Approximate values from a learned model for known or invented materials

ML-r²SCAN+rVV10 run on glassy Si–C (87 at.% Si and 13 at.% C, 2.224 g/cm3) (remark: a learned potential made the glass) finished: formation energy = 0.32 eV/atom
ML-r²SCAN run on amorphous In81Si10Sn9 oxide (remark: a learned potential made the glass) finished: static dielectric constant = 15.0
ML-r²SCAN+rVV10 run on Pnma SrTa2O6(001) grown on F-43m GaAs(110) (remark: this method failed a lab check) finished: work of separation = 0.61 J/m²
ML-r²SCAN+rVV10 run on glassy La0.54Zr0.4Ge0.06O1.73 (remark: a learned potential made the glass) finished: Young's modulus = 97 GPa
ML-r²SCAN run on amorphous SiO2/HfO2 with a mixed-oxide dipole layer (50% La, 50% Li) (remark: a learned potential made the glass; this method failed a lab check; the HfO2 is largely crystalline) finished: threshold shift = -0.793 V
ML-r²SCAN with HSE06 band edges run on Sr6CaHf(BO3)6 (space group R-3), Hf vacancy, Δμ at the growth limit of lowest defect ΔHf (remark: further charges may be stable) finished: formation energy with Fermi level in mid gap = 0.89 eV
ML-PBE0 run on Sr2SeF2 (space group P-3m1) finished: electronic permittivity = 3.26
ML-r²SCAN run on Ba2PdPuO6 (space group R-3) finished: electron effective mass = 1.30 electron masses
ML-r²SCAN run on Co3OSb12 (space group R-3) finished: plasma frequency = 1.87 eV
ML-HSEsol run on SiAgInS3 (space group R3m) finished: static dielectric constant = 13.2
ML-r²SCAN+rVV10 on a learned potential's paths run on Ba3GeS (space group Pnma), Ba migration by the interstitial mechanism, charge: 2, path: the easiest finished: migration barrier = 0.21 eV
ML-HSE run on CeV4Se12 (space group I41/acd) finished: estimated band gap = 0.69 eV
ML-r²SCAN+rVV10 run on bilayer of GaGeTe (remark: this method failed a lab check) finished: work of separation = 0.251 J/m²
ML-r²SCAN and HSE06 run on Gd2ZnTiS6 (space group P21/c) finished: electronic permittivity = 8.8
ML-HSE run on La2WO5(O2) (space group P3) finished: estimated band gap = 3.90 eV
ML-r²SCAN with hybrid band edges run on amorphous B0.8Hf0.2O1.6 on GaN (remark: a learned potential made the glass; this method failed a lab check) finished: electron barrier = 3.85 eV
ML-HSE run on Ag2SnTe2S (space group Cmc21), N-on-Te substitution (remark: further charges may be stable) finished: transition level above valence band (0/-1) = 0.11 eV
ML-GGA-PBEsol run on (311) Os2ZrIn surface (space group Fm-3m) finished: surface energy = 2.22 J/m²
ML-r²SCAN run on Cd4PtF12 (space group P21/m) finished: bulk modulus = 65 GPa
ML-r²SCAN+rVV10 run on caesium bismuthide (space group P63/mmc) finished: shear modulus = 4.88 GPa
ML-r²SCAN+rVV10 run on glassy Ga0.22Sb0.29Se0.49 (remark: a learned potential made the glass) finished: density = 5.19 g/cm³
ML-r²SCAN and r²SCAN+rVV10 run on RbAl(NH2)4 (space group P4/n) finished: static dielectric constant = 6.9
ML-r²SCAN with HSE06 band edges run on thoreaulite (SnTa2O6), Ru-on-Ta substitution (remark: further charges may be stable) finished: transition level above valence band (+1/0) = 0.47 eV
an ML model of a learned potential run on amorphous Ta41Si34Y25 oxynitride with 40% N finished: density = 5.91 g/cm³